None of the values below was calculated or measured; each is a machine-learned estimate of what the named method would yield. Some random noise has been added.

The ML-estimated r2SCAN functional places the dopant segregation energy for one P atom in place of a host Si atom located at the Si(110)/NbH2 boundary (remark: an idealized interface) at -0.7 eV.
[ML-estimated r2SCAN] The relaxed separation work (lower of the values for leaving the impurity on the film or on the substrate) for the Ag(001)/TiSi2(111) (C49 structure) stack with 6.8 atoms of B per square nanometre between the layers (remark: not checked against measurements) is 1.4 J/m².
The ML-estimated r2SCAN result for the relaxed work of separation (impurity left on the energetically preferred surface) of Co(0001) bonded to Pt-ended PtCoO2(0001) (delafossite structure) with an amount of O equivalent to 0.33 ML in between (remark: not checked against measurements) is about 3.0 J/m².
The neutral binding energy (referenced to the two isolated neutral defects, positive if pairing is favoured) obtained with ML-estimated HSE06 for substitutional C on the N site and W substituting for B in adjacent positions in the BN (P63/mmc) lattice is about 1.8 eV.
If ML-estimated r2SCAN is used for a single Ge atom replacing Si at the Si(001) face beneath a layer of V3Ge (remark: an idealized interface), the resulting dopant segregation energy (positive if the dopant prefers the semiconductor interior to every interface site) is 0.0 eV.
For Se on the O sublattice and one As atom in place of a host Si atom on neighbouring sites in SiO2 (P3221), we find the ML-estimated HSE06 association energy (energy released on pairing, with all species neutral) to be 1.1 eV.
In this work, the neutral binding energy (referenced to the two isolated neutral defects, positive if pairing is favoured) for one Re atom in place of a host Si atom immediately neighbouring Re on a host lattice site in silicon at the ML-estimated HSE06 level is 1.4 eV.
The stepwise interstitial binding energy obtained with ML-estimated HSE06 for interstitial Fe attached to a single P3V defect in germanium (remark: all defects neutral) is 3.8 eV.
Here the work of separation (relaxed, with the impurity staying on whichever surface gives the lower energy) for the Pt(111)/SiO2(001) (α-cristobalite structure) junction incorporating H at 0.80 monolayer coverage (remark: not checked against measurements) is given by ML-estimated r2SCAN as 1.06 J/m2.
